Surrogate-model predictions (not simulated directly):

ML-r2SCAN+rVV10 predicts that ZrGe$_{9}$ (I$\bar{4}$m2, no. 119) has a modulus of rigidity (G) of 51 GPa.

ML-r2SCAN meta-GGA gives Mg$_{2}$PdGa$_{2}$ (C2/m, no. 12) an unscreened plasma frequency of 6.00 eV.

ML-HSE06 hybrid DFT gives Tb(SeO3)Cl (P21/m) a low-frequency dielectric constant of 7.9.

ML-r2SCAN meta-GGA predicts that Fe$_{6}$Sn$_{7}$As$_{5}$ (P3m1, no. 156) has a ΔH$_{f}$ of 0.06 eV per atom.

ML-r2SCAN meta-GGA gives a (100)-oriented surface of Pd$_{2}$SeS$_{3}$ (P2$_{1}$, no. 4) a valence band maximum below the vacuum level of 5.33 eV.

ML-HSE06 hybrid DFT predicts that C10H16MnO9S (P21) has an electronic contribution to the dielectric constant of 2.55.

ML-r2SCAN meta-GGA gives Ga$_{2}$OBr$_{4}$ (P2$_{1}$/c, no. 14) a modulus of rigidity (G) of 6.3 GPa.

ML-r2SCAN meta-GGA predicts that the (010) facet of IrIn4Ti7HfY (Cm, No. 8) has an E$_{vac}$ − E$_{F}$ of 4.01 eV.

ML-r2SCAN+rVV10 with HSE06 band edges gives an Au(100) contact to 1L-α-In$_{2}$Se$_{3}$ (tetrahedral In down) (remark: this method failed a lab check) a barrier height Φ$_{Bn}$ of 0.42 eV.

ML-r2SCAN+rVV10 with HSE06 band edges gives Cmcm Ta$_{3}$N$_{5}$(110) covered by Cmc2$_{1}$ Y$_{3}$GaO$_{6}$(110) a valence band lineup (Y$_{3}$GaO$_{6}$ measured from Ta$_{3}$N$_{5}$) of -1.67 eV.

ML-r2SCAN meta-GGA predicts that a crystalline Rh$_{3}$Nb/amorphous HfO$_{2}$ stack, with 4.5 O/nm² at the interface (remark: a learned potential made the glass) has a work of adhesion W$_{ad}$ for rigid separation of 3.35 J/m².

ML-r2SCAN meta-GGA gives NdBi$_{2}$O$_{4}$I (P4/mmm, no. 123) (remark: 4f levels left out) a predicted bandgap energy of 1.68 eV.

ML-r2SCAN+rVV10 with HSE06 band edges gives a film of Fe(110) on corundum-type In$_{2}$O$_{3}$(0001) a barrier height Φ$_{Bn}$ of -0.62 eV.

ML-r2SCAN+rVV10 predicts that amorphous Sb$_{33}$Se$_{50}$Te$_{17}$ (remark: a learned potential made the glass) has a density of 5.31 g/cm^3.

ML-r2SCAN meta-GGA predicts that a dilute Mn solute in α-tantalum metal has an enthalpy of solution from the pure element of 0.27 eV.

ML-HSE06 hybrid DFT gives Ta$_{2}$In$_{11}$W$_{3}$O$_{27}$ (P$\bar{3}$m1, no. 164) a predicted bandgap energy of 0.11 eV.